Predictions of a model fitted to DFT:

Crystal; Functional; Remark; Estimated Tauc gap [eV]
a-Hf15.7Zr8.5Ti5.5Lu4.4O65.9; ML-r²SCAN with HSE06's shift; "a learned potential made the glass; this method failed a lab check"; 4.4
a-Zr29.3Hf2.7Si1.3O66.7; ML-r²SCAN with HSE06's shift; "a learned potential made the glass; this method failed a lab check"; 5.1
amorphous Si40Zn32Ni28 oxide; ML-r²SCAN with HSE06's shift; "a learned potential made the glass; this method failed a lab check"; 4.3
amorphous germanium-silicon-antimony-sulfur (7 at.% Ge, 6 at.% Si, 15 at.% Sb and 72 at.% S); ML-r²SCAN with HSE06's shift; "a learned potential made the glass; this method failed a lab check"; 2.0
amorphous antimony-tellurium-selenium-sulfur (46 at.% Sb, 29 at.% Te, 20 at.% Se and 5 at.% S); ML-r²SCAN with HSE06's shift; "a learned potential made the glass; this method failed a lab check"; 0.7
amorphous Al80Sr10Y10 oxynitride with 25% N; ML-r²SCAN with HSE06's shift; "a learned potential made the glass; this method failed a lab check"; 4.5
amorphous La35Hf25Si22Pb18 oxide; ML-r²SCAN with HSE06's shift; "a learned potential made the glass; this method failed a lab check"; 4.0
amorphous germanium-antimony-tellurium-selenium (5 at.% Ge, 9 at.% Sb, 80 at.% Te and 6 at.% Se); ML-r²SCAN with HSE06's shift; "a learned potential made the glass; this method failed a lab check"; 0.5
a-Hf33.1Sc3.3O48.3N15.3; ML-r²SCAN with HSE06's shift; "a learned potential made the glass; this method failed a lab check"; 3.8
a-B21.8Al11.8Mg7.4Si2.6O43.5N13; ML-r²SCAN with HSE06's shift; "a learned potential made the glass; this method failed a lab check"; 5.5
a-Si34.6Mg5.6O29.9N29.9; ML-r²SCAN with HSE06's shift; "a learned potential made the glass; this method failed a lab check"; 5.1
amorphous germanium-silicon-selenium (48 at.% Ge, 29 at.% Si and 23 at.% Se); ML-r²SCAN with HSE06's shift; "a learned potential made the glass; this method failed a lab check"; 0.8
a-Si17.4Sr10.8Al10.4O61.3; ML-r²SCAN with HSE06's shift; "a learned potential made the glass; this method failed a lab check"; 6.2
amorphous As49Sb17S25Te9; ML-r²SCAN with HSE06's shift; "a learned potential made the glass; this method failed a lab check"; 0.9
amorphous La51Zr38Si11 oxide; ML-r²SCAN with HSE06's shift; "a learned potential made the glass; this method failed a lab check"; 5.3
a-Si17.6Ta8Ti6.4O68; ML-r²SCAN with HSE06's shift; "a learned potential made the glass; this method failed a lab check"; 4.7
a-Zr25.6Sc9.4La5.7O30.2N29.1; ML-r²SCAN with HSE06's shift; "a learned potential made the glass; this method failed a lab check"; 3.1
a-Bi34.6Zn3.3Al2.8O59.3; ML-r²SCAN with HSE06's shift; "a learned potential made the glass; this method failed a lab check"; 3.0
a-Hf30.4Al3.5Si1O59.2N5.9; ML-r²SCAN with HSE06's shift; "a learned potential made the glass; this method failed a lab check"; 4.5
a-La12Si9.9Zr8.5Hf4.9O64.7; ML-r²SCAN with HSE06's shift; "a learned potential made the glass; this method failed a lab check"; 5.6
amorphous germanium-antimony-selenium-sulfur (22 at.% Ge, 23 at.% Sb, 47 at.% Se and 8 at.% S); ML-r²SCAN with HSE06's shift; "a learned potential made the glass; this method failed a lab check"; 1.2
amorphous boron-tellurium-selenium (37 at.% B, 6 at.% Te and 57 at.% Se); ML-r²SCAN with HSE06's shift; "a learned potential made the glass; this method failed a lab check"; 2.2
a-Si24.8Zr5.5Nb4.1O55.1N10.5; ML-r²SCAN with HSE06's shift; "a learned potential made the glass; this method failed a lab check"; 4.0
a-Al15.8Ta14.1Zr3.7O66.4; ML-r²SCAN with HSE06's shift; "a learned potential made the glass; this method failed a lab check"; 4.9